Surrogate-model predictions for materials that may not exist (not calculations)

ML-HSE06 hybrid DFT run on C10H8FeN2O6S2 [P-1] finished: estimated band gap = 2.01 eV
ML-r2SCAN+rVV10 run on SrGa2Sb2 [I4/mmm], (112) surface finished: work function = 3.89 eV
ML-r2SCAN+rVV10 run on Cu1 Pt5 Si1 Ti1 Zn4 [Cmmm] finished: bulk modulus = 197 GPa
ML-GW (G0W0@r2SCAN) run on ZnMn2O8 (zinc manganese oxide) [P-3] finished: estimated band gap = 3.39 eV
ML-HSE06 on a learned potential's paths run on Zn9Ge8Ta2O30 [R-3], O migration by the vacancy mechanism, charge: -2, path: the easiest finished: migration barrier = 1.06 eV
ML-r2SCAN meta-GGA run on RhAcO3 (rhodium actinium oxide) [P2_1/m], (110) facet finished: ionization potential = 3.49 eV
ML-r2SCAN with HSE06 band edges run on O5 Si2 Sr1 [Pnma], point defect F_O, optimal growth conditions for forming the defect (remark: further charges may be stable) finished: formation energy with Fermi level in mid gap = 0.19 eV
ML-r2SCAN meta-GGA run on Ho2ScCrB8 [P6/mmm] finished: formation energy = -0.75 eV/atom